## InLaN6WZn4 (#8)
ML-r²SCAN results
estimated band gap: 0.95 eV

## As4BiSn3 (#65)
ML-HSE06 results
estimated band gap: 0.00 eV

## Ce4Cu2O11(10-1) slab (#15)
ML-r2SCAN+U results
surface energy: 0.90 J/m²

## KRhSe2 (P42/m)
ML-r2SCAN and r2SCAN+rVV10 results
static dielectric constant: 12.5